Output of a DFT surrogate for real and hypothetical materials.

La3Ir2Pt2Ge4 (space group Immm) | ML-DFT-r2SCAN | imaginary part of the interband dielectric function at 1.25 eV: 20.9
Zr2Cu3Zn (space group P63/mmc) | ML-DFT-r2SCAN | imaginary part of the interband dielectric function at 1.25 eV: 37.1